Estimates for ideal, clean interfaces

{"compound": "TaSi₂(0001) covered by Ni₃Se₂(101̄1)", "method": "estimated r²SCAN+rVV10", "work of separation [J m⁻²]": 2.3}
{"compound": "Ca₂Sn(100) covered by RbIO₃(112̄0)", "method": "estimated r²SCAN+rVV10", "work of separation [J m⁻²]": 1.3}
{"compound": "TlBiS₂(101̄4) covered by cubic CdS(110)", "method": "estimated r²SCAN+rVV10", "work of separation [J m⁻²]": 0.7}
{"compound": "Pnma Ir2Si(010) on P63mc MgTe(11-20)", "method": "estimated r²SCAN+rVV10", "remark": "this method failed a lab check: work of separation", "work of separation [J m⁻²]": 1.4}
{"compound": "Pm-3m TiIr3(110) on I4/mcm CoSn2(100)", "method": "estimated r²SCAN+rVV10", "work of separation [J m⁻²]": 3.3}
{"compound": "Li₂ZrF₆(101̄0) covered by ScNbO₄(010)", "method": "estimated r²SCAN+rVV10", "work of separation [J m⁻²]": 1.2}
{"compound": "Rb₂Te(111) covered by 6H SiC(0001)B", "method": "estimated r²SCAN+rVV10", "work of separation [J m⁻²]": 1.4}
{"compound": "Ca₃SiO(110) covered by Sn(101)", "method": "estimated r²SCAN+rVV10", "remark": "this method failed a lab check: work of separation", "work of separation [J m⁻²]": 1.3}
{"compound": "Pm-3m HoRh(110) on P42/mnm IrO2(110)", "method": "estimated r²SCAN+rVV10", "work of separation [J m⁻²]": 4}
{"compound": "Al₅C₃N(0001) covered by Li(110)", "method": "estimated r²SCAN+rVV10", "remark": "this method failed a lab check: work of separation", "work of separation [J m⁻²]": 0.9}
{"compound": "YbIn(100) covered by LuPd(110)", "method": "estimated r²SCAN+rVV10", "work of separation [J m⁻²]": 2.2}
{"compound": "I41/amd MoB(001) on I4/mcm Co2B(101)", "method": "estimated r²SCAN+rVV10", "work of separation [J m⁻²]": 4.9}
{"compound": "hexagonal CdSe(0001)B covered by Bi₂GeTe₄(0001)", "method": "estimated r²SCAN+rVV10", "work of separation [J m⁻²]": 0.4}
{"compound": "Pm-3m HfRu(100) on R-3m Ba2PCl(10-14)", "method": "estimated r²SCAN+rVV10", "remark": "this method failed a lab check: work of separation", "work of separation [J m⁻²]": 2.1}
{"compound": "Fd-3m PrPt2(110) on P42/mnm RuO2(100)", "method": "estimated r²SCAN+rVV10", "work of separation [J m⁻²]": 3.6}
{"compound": "ZrN(100) covered by Ta₅B₆(010)", "method": "estimated r²SCAN+rVV10", "work of separation [J m⁻²]": 4.4}